Approximate values from a learned model for possibly hypothetical materials (not simulated directly)

Q: What does ML-RPBE give for a cubic Ac₂CuO₉Ru₃(110) slab (Pm3̄m)?
A: The adsorption energy of Cl by RPBE is -1.11 eV.

Q: What does ML-DFT-r2SCAN give for orthorhombic NiPSc (Pnma)?
A: The plasma frequency is 0.76 eV.

Task: estimate the ML-DFT-r2SCAN result for tetragonal AgAuMg₅Rh₈Sr₅ (P4/mmm).
Answer: shear modulus 30.8 GPa

Task: estimate the ML-r2SCAN+rVV10 result for the gold (111)/1L-TiS₃ contact.
Answer: unrelaxed work of separation 0.64 J/m²

Q: What does ML-HSE06 with spin–orbit coupling give for the junction between silicon and Pb₀.₀₃₁₂₅Si₀.₉₆₈₇₅ (substrate: Si₀.₇₅Ge₀.₂₅(110)) (remark: this method failed a lab check)?
A: The hole barrier from the first layer into the second is -0.06 eV.

Q: What does ML-DFT-r2SCAN give for W with Hf in solid solution (500 K)?
A: The free energy of segregation to grain boundaries is -0.67 eV.

Q: What does ML-r2SCAN+rVV10 give for a hexagonal ordered GaTe₀.₅Se₀.₅(202̄3) slab (P6₃mc)?
A: The ionization potential is 5.33 eV.

Q: What does ML-DFT-r2SCAN give for a monoclinic Cu₄O₁₃SbSn₂V(001) slab (P2₁)?
A: The ionization potential is 6.99 eV.

Q: What does ML-DFT-HSE06 give for monoclinic CaKO₂Rb (C2/c)?
A: The predicted band gap is 3.53 eV.

Q: What does ML-r2SCAN+U give for rhombohedral NbO₃Ti (R3̄)?
A: The predicted band gap is 0.50 eV.

Task: estimate the ML-r2SCAN+U and HSE06 result for monoclinic LaMg₃NbO₁₁P₂ (P2₁).
Answer: electronic permittivity 3.17

Task: estimate the ML-r2SCAN+rVV10 result for R3̄m MgAl₂Se₄ (0001) on a Pnma barium hydride (001) substrate, fit 3 (remark: this method failed a lab check).
Answer: work of separation 0.22 J/m²